Machine-learning estimates, not calculations

Calculations on Fm-3m K2S(111) on Pm-3m LaAlO3(110) with surrogate r2SCAN+rVV10 yield a work of separation per unit area of 0.37 J/m².
With surrogate r2SCAN+rVV10, we obtain for the Ca(111) [Fm-3m]/Rh<sub>2</sub>P(111) [Fm-3m] interface a work of separation per unit area of 2.89 J/m².
With surrogate r2SCAN+rVV10, we obtain for the ZrH<sub>2</sub>(101) [I4/mmm]/Ga<sub>3</sub>PO<sub>7</sub>(11-20) [R3m] interface (remark: this method failed a lab check: work of separation) a work of separation per unit area of 2.52 J/m².
With surrogate r2SCAN+rVV10, we obtain for P-3m1 PtS2(0001) on P63mc GaN(0001)B a work of separation per unit area of 0.75 J/m².
With surrogate r2SCAN+rVV10, we obtain for the CuSe<sub>2</sub>(101) [Pnnm]/Ti<sub>3</sub>InN(110) [Pm-3m] interface a work of separation per unit area of 4.25 J/m².
With surrogate r2SCAN+rVV10, we obtain for the ZnO(0001)B [P6<sub>3</sub>mc]/Al<sub>4</sub>C<sub>3</sub>(0001) [R-3m] interface a work of separation per unit area of 2.11 J/m².
With surrogate r2SCAN+rVV10, we obtain for the TiRe(100) [Pm-3m]/Sc<sub>2</sub>O<sub>3</sub>(100) [Ia-3] interface (remark: this method failed a lab check: work of separation) a work of separation per unit area of 1.71 J/m².
Calculations on Pnma Sb2S3(100) on F-43m BeTe(110) with surrogate r2SCAN+rVV10 yield a work of separation per unit area of 0.33 J/m².
Calculations on the AuSn(0001) [P6<sub>3</sub>/mmc]/LuRh<sub>2</sub>(100) [Fd-3m] interface with surrogate r2SCAN+rVV10 yield a work of separation per unit area of 3.35 J/m².
With surrogate r2SCAN+rVV10, we obtain for the ScAl<sub>3</sub>(100) [Pm-3m]/RbI(100) [Fm-3m] interface (remark: this method failed a lab check: work of separation) a work of separation per unit area of 0.29 J/m².
With surrogate r2SCAN+rVV10, we obtain for P63/mmc V2AlC(0001) on Pnma LaYO3(110) (remark: this method failed a lab check: work of separation) a work of separation per unit area of 2.06 J/m².
With surrogate r2SCAN+rVV10, we obtain for the W(100) [Pm-3n]/Sc<sub>4</sub>C<sub>3</sub>(100) [I-43d] interface (remark: this method failed a lab check: work of separation) a work of separation per unit area of 4.52 J/m².
With surrogate r2SCAN+rVV10, we obtain for Li(110) on Li2O(110) (antifluorite structure) (remark: this method failed a lab check: a work of adhesion's change between two substrates) an interface separation energy of 0.89 J/m².
With surrogate r2SCAN+rVV10, we obtain for Fd-3m PrPt2(110) on Pm-3m SrHg(110) a work of separation per unit area of 2.12 J/m².
With surrogate r2SCAN+rVV10, we obtain for R-3m PtCoO2(0001) on Cc Cu2SiS3(010) (remark: this method failed a lab check: work of separation) a work of separation per unit area of 3.39 J/m².
Calculations on the Ru(10-10) [P6<sub>3</sub>/mmc]/ThCl<sub>4</sub>(101) [I4<sub>1</sub>/amd] interface with surrogate r2SCAN+rVV10 (remark: this method failed a lab check: work of separation) yield a work of separation per unit area of 0.99 J/m².
With surrogate r2SCAN+rVV10, we obtain for I-42m Cu2WS4(001) on Fm-3m LiF(100) a work of separation per unit area of 0.2 J/m².
With surrogate r2SCAN+rVV10, we obtain for the YPd<sub>3</sub>(100) [Pm-3m]/PtSb(10-10) [P6<sub>3</sub>/mmc] interface a work of separation per unit area of 2.35 J/m².
With surrogate r2SCAN+rVV10, we obtain for the interface between Tl(0001) and rock salt-type TiC(110) (remark: this method has passed no lab check, and failed one on pairs that react) an interface separation energy of 1.78 J/m².
Calculations on the TmMg(100) [Pm-3m]/Cu<sub>6</sub>Sn<sub>5</sub>(001) [C2/c] interface with surrogate r2SCAN+rVV10 yield a work of separation per unit area of 2.92 J/m².
Calculations on Pnma BaCO3(101) on R-3m NaN3(01-12) with surrogate r2SCAN+rVV10 yield a work of separation per unit area of 0.41 J/m².
Calculations on the Nb<sub>3</sub>Au(100) [Pm-3n]/Ti<sub>3</sub>AlC<sub>2</sub>(0001) [P6<sub>3</sub>/mmc] interface with surrogate r2SCAN+rVV10 yield a work of separation per unit area of 4.35 J/m².
Calculations on Fm-3m PaAs(100) on F-43m BP(100) with surrogate r2SCAN+rVV10 (remark: this method failed a lab check: work of separation) yield a work of separation per unit area of 2.32 J/m².
Calculations on the Po(100) [Pm-3m]/SiSe<sub>2</sub>(010) [Ibam] interface with surrogate r2SCAN+rVV10 (remark: this method failed a lab check: work of separation) yield a work of separation per unit area of 0.31 J/m².